Machine-learning estimates, not calculations

## K2Te(110) (Fm-3m) on top of SrZrO3(001) (Pnma)
ML-predicted r2SCAN+rVV10 results
work of separation: 0.72 J/m²

## Fm-3m HfN(100) on Fm-3m Fe3Al(100)
ML-predicted r2SCAN+rVV10 results
work of separation: 3.42 J/m²

## Cu3Sn(001) (Pmmn) on top of CaZrO3(010) (Pnma)
ML-predicted r2SCAN+rVV10 results
remark: this method failed a lab check: work of separation
work of separation: 0.83 J/m²

## Im-3m Nb(100) on Pnma LaLuO3(001)
ML-predicted r2SCAN+rVV10 results
remark: this method failed a lab check: work of separation
work of separation: 2.29 J/m²

## OsSi(100) (P2_13) on top of MgTa2O6(100) (P4_2/mnm)
ML-predicted r2SCAN+rVV10 results
work of separation: 1.51 J/m²

## Ag2BaSnSe4(010) (I222) on top of Pr2O2Te(101) (I4/mmm)
ML-predicted r2SCAN+rVV10 results
work of separation: 0.58 J/m²

## Sb(0001) (R-3m) on top of W(100) (Im-3m)
ML-predicted r2SCAN+rVV10 results
work of separation: 2.77 J/m²

## Co(110) (Fm-3m) on top of Nb5Si3(100) (I4/mcm)
ML-predicted r2SCAN+rVV10 results
work of separation: 4.63 J/m²

## TbMg(110) (Pm-3m) on top of NbC(100) (Fm-3m)
ML-predicted r2SCAN+rVV10 results
work of separation: 2.35 J/m²

## MoP(10-11) (P-6m2) on top of K2SiF6(111) (Fm-3m)
ML-predicted r2SCAN+rVV10 results
remark: this method failed a lab check: work of separation
work of separation: 0.34 J/m²

## Cr3C2(001) (Pnma) on top of IrP3(100) (Im-3)
ML-predicted r2SCAN+rVV10 results
remark: this method failed a lab check: work of separation
work of separation: 3.89 J/m²

## TaSe3(10-1) (P2_1/m) on top of LiC(011) (Immm)
ML-predicted r2SCAN+rVV10 results
remark: this method failed a lab check: work of separation
work of separation: 0.29 J/m²